Machine-learning estimates, not calculations

At the surrogate HSE06 level, substitutional La on the Zr site adjacent to substitutional Sn on the Zr site in monoclinic zirconia in P2₁/c shows a complex binding energy for (La(Zr)–Sn(Zr))′′′ formed from La(Zr)′ + Sn(Zr)′′ (> 0 is attractive) of -0.17 eV.
According to surrogate HSE06, substitutional Ge on the B site adjacent to substitutional Sn on the B site in zinc-blende boron arsenide has a complex binding energy for (Ge(B)–Sn(B))• formed from Ge(B)• + Sn(B)• + e⁻ (> 0 is attractive) of -0.55 eV.
According to ML-predicted HSE06, an interstitial C atom adjacent to an interstitial H atom in monoclinic gallium oxide has a complex binding energy for (Cᵢ–Hᵢ)••• formed from Cᵢ•• + Hᵢ• (> 0 is attractive) of -0.45 eV.
According to estimated HSE06, a Hf vacancy defect adjacent to a native O interstitial in monoclinic HZO in Pc (modeled as an ordered alloy) has a complex binding energy for neutral defects (> 0 is attractive) of 2.2 eV.
According to ML-HSE06, substitutional Ca on the Ga site adjacent to substitutional Na on the In site in monoclinic IGZO in P2/m (modeled as an ordered alloy) has a complex binding energy for (Ca(Ga)–Na(In))× formed from Ca(Ga)× + Na(In)× (> 0 is attractive) of 0.74 eV.
At the ML-estimated HSE06 level, Ga on Si's site next to interstitial N in 4H-SiC in P63mc shows a complex binding energy for neutral defects (> 0 is attractive) of 1.59 eV.
According to surrogate HSE06, interstitial Co next to interstitial Ga in wurtzite GaN in P63mc has a complex binding energy for neutral defects (> 0 is attractive) of 0.67 eV.
According to ML-predicted HSE06, interstitial Co next to interstitial vanadium (V, which isn't a vacancy) in diamond cubic Si in Fd-3m has a complex binding energy for Fermi level at the conduction band minimum (> 0 is attractive) of 0.93 eV.
At the surrogate HSE06 level, substitutional Cl on the Sb site adjacent to an interstitial F atom in zinc-blende gallium antimonide in F-43m shows a complex binding energy for neutral defects (> 0 is attractive) of 1.19 eV.
According to estimated HSE06, an interstitial C atom adjacent to an interstitial F atom in cubic yttrium oxide has a complex binding energy for (Cᵢ–Fᵢ)••• formed from Cᵢ•••• + Fᵢ′ (> 0 is attractive) of 1.76 eV.
According to surrogate HSE06, a substitutional Se atom adjacent to a substitutional Zn atom in diamond-cubic germanium in Fd-3m has a complex binding energy for (Se(Ge)–Zn(Ge))× formed from Se(Ge)•• + Zn(Ge)′′ (> 0 is attractive) of 1.61 eV.
According to ML-estimated HSE06, substitutional Zr on the Zn site adjacent to a native Se interstitial in zinc-blende ZnSe in F-43m has a complex binding energy for (Zr(Zn)–Seᵢ)• formed from Zr(Zn)• + Seᵢ× (> 0 is attractive) of 0.58 eV.
At the ML-HSE06 level, B on Zn's site next to interstitial Cu in wurtzite ZnO in P63mc shows a complex binding energy for neutral defects (> 0 is attractive) of 0 eV.
At the estimated HSE06 level, substitutional Cu on the Al site adjacent to substitutional Mg on the Al site in corundum (alumina) shows a complex binding energy for (Cu(Al)–Mg(Al))•• formed from Cu(Al)• + Mg(Al)• (> 0 is attractive) of 0.24 eV.
At the surrogate HSE06 level, substitutional Al on the Hf site adjacent to substitutional Sr on the Hf site in monoclinic hafnium oxide in P2₁/c shows a complex binding energy for (Al(Hf)–Sr(Hf))′′′ formed from Al(Hf)′ + Sr(Hf)′′ (> 0 is attractive) of 0.22 eV.
According to ML-HSE06, substitutional Fe on the Ti site adjacent to a Ti vacancy defect in anatase titanium dioxide in I4₁/amd has a complex binding energy for (Fe(Ti)–Vac(Ti))′ formed from Fe(Ti)′ + Vac(Ti)× (> 0 is attractive) of 0.29 eV.
At the estimated HSE06 level, Br on N's site next to Sn on Si's site in beta-Si3N4 in P63/m shows a complex binding energy for (Br(N)–Sn(Si))•• formed from Br(N)•• + Sn(Si)× (> 0 is attractive) of 0.06 eV.
At the ML-predicted HSE06 level, an interstitial Be atom adjacent to an interstitial K atom in cubic scandium oxide in Ia-3 shows a complex binding energy for (Beᵢ–Kᵢ)′ formed from Beᵢ× + Kᵢ′ (> 0 is attractive) of 0.78 eV.
According to surrogate HSE06, substitutional Ca on the Al site adjacent to an interstitial O atom in wurtzite aluminum nitride in P6₃mc has a complex binding energy for (Ca(Al)–Oᵢ)× formed from Ca(Al)× + Oᵢ× (> 0 is attractive) of 0.99 eV.
At the ML-HSE06 level, substitutional Cl on the As site adjacent to an interstitial O atom in zinc-blende aluminum arsenide in F-43m shows a complex binding energy for (Cl(As)–Oᵢ)•• formed from Cl(As)•• + Oᵢ× (> 0 is attractive) of 0.38 eV.
According to ML-predicted HSE06, substitutional P on the Si site adjacent to an interstitial Na atom in alpha-quartz silica has a complex binding energy for (P(Si)–Naᵢ)× formed from P(Si)′ + Naᵢ• (> 0 is attractive) of 1.98 eV.
According to ML-HSE06, a substitutional As atom adjacent to an interstitial Ni atom in cubic carbon in Fd-3m has a complex binding energy for (As(C)–Niᵢ)• formed from As(C)• + Niᵢ× (> 0 is attractive) of 0.18 eV.
According to ML-HSE06, Be on Sn's site next to interstitial Cu in rutile SnO2 in P42/mnm has a complex binding energy for Fermi level at the conduction band minimum (> 0 is attractive) of 2.05 eV.
According to ML-HSE06, substitutional Ba on the Ga site adjacent to substitutional Sn on the Ga site in zinc-blende gallium arsenide in F-43m has a complex binding energy for neutral defects (> 0 is attractive) of 1.31 eV.